Learned estimates of DFT results for known or invented materials (not calculations).

* NiCuP (Pnma): ML-r²SCAN (remark: without LO-TO splitting) ω_max(Γ) 390 cm⁻¹
* HfZrNi2Sn2 (Pm): ML-r²SCAN+rVV10 (remark: without LO-TO splitting) ω_max(Γ) 241 cm⁻¹
* barium manganese vanadium phosphide (Ba16Mn7VP24) (P2_1/c): ML-r²SCAN (remark: without LO-TO splitting) ω_max(Γ) 430 cm⁻¹
* barium magnesium niobium oxide (BaMgNb2O7) (P2_1/c): ML-r²SCAN (remark: without LO-TO splitting) ω_max(Γ) 896 cm⁻¹
* Na2LiAc3Nb3N9 (C2/c): ML-r²SCAN (remark: without LO-TO splitting) ω_max(Γ) 859 cm⁻¹
* CsC10 (Im-3): ML-r²SCAN (remark: without LO-TO splitting) ω_max(Γ) 1624 cm⁻¹
* Be2Ge2AsP3 (C2): ML-r²SCANh (remark: without LO-TO splitting) ω_max(Γ) 588 cm⁻¹
* YPd2Ge2 (I4/mmm): ML-r²SCAN (remark: without LO-TO splitting) ω_max(Γ) 259 cm⁻¹
* Ni3Fe2TeO9 (P3c1): ML-r²SCAN+U (remark: without LO-TO splitting) ω_max(Γ) 720 cm⁻¹
* Mg4NbVCr4S14 (Pmc2_1): ML-r²SCAN+rVV10 (remark: without LO-TO splitting) ω_max(Γ) 414 cm⁻¹
* BeCdSi2Sb4 (I-4): ML-r²SCAN (remark: without LO-TO splitting) ω_max(Γ) 442 cm⁻¹
* ScGa3SnB4O13 (Cc): ML-r²SCAN (remark: without LO-TO splitting) ω_max(Γ) 1350 cm⁻¹
* Fe2V2O5(SeO3)2 (P2_1/m): ML-r²SCAN+U (remark: without LO-TO splitting) ω_max(Γ) 949 cm⁻¹
* Na2BaBr4 (Cmcm): ML-r²SCAN+rVV10 (remark: without LO-TO splitting) ω_max(Γ) 184 cm⁻¹
* LiSiO(TaO4) (Pnma): ML-r²SCAN (remark: without LO-TO splitting) ω_max(Γ) 1119 cm⁻¹
* actinium gallium nitride (Ac2GaN3) (I-4): ML-r²SCAN (remark: without LO-TO splitting) ω_max(Γ) 611 cm⁻¹